Surrogate-model predictions

rutile TiO2, aluminum on the titanium site paired with a Na_i interstitial by ML-HSE06 → binding energy (positive if they attract) (Fermi level at the host's own trapped hole's level) 0.07 eV
diamond cubic Si [Fd-3m], complex of Se at a Si site and an extra, interstitial Cu atom by ML-estimated HSE06 → binding energy of the +2 complex -0.14 eV
bulk hexagonal BN, Al_B substitution paired with potassium substituting for boron by surrogate HSE06 (remark: shallow levels aren't counted) → energy of the 0/-1 transition below the conduction band bottom 3.01 eV
cubic diamond (C), Te occupying one C site immediately neighbouring the O interstitial by ML-HSE06 (remark: shallow levels aren't counted) → transition level above valence band (0/-1) 4.47 eV